Estimates, from a fitted model

ML-estimated band gap [eV]:
K$_{0.95}$Rb$_{0.05}$Cl is 8.32
Cu$_4$Si$_9$S$_9$ is 1.59
In$_{1.84}$Tm$_{0.16}$MgSe$_4$ is 1.94
GdKO$_3$Zn is 4.39
Al$_{0.57}$In$_{0.43}$As is 1.72
K2ReCl0.57I5.43 [Pc] is 1.36
CsPb0.54Sn0.46I3 is 1.35
CdTeBr is 2.17
As$_{1.8}$P$_{0.2}$S$_3$ is 2.49
Er4Hg2GeSe9 is 1.63
V8Cd2SnGe2Se20 is 0.49
GaP$_{0.6}$Sb$_{0.4}$ is 1.51
ZnRuSm$_2$S$_6$ is 1.11
SrZnSiS4 is 4.14
CuBr0.014O0.986 is 1.45
CdAg$_5$SnS$_{10}$Au$_3$ is 1.27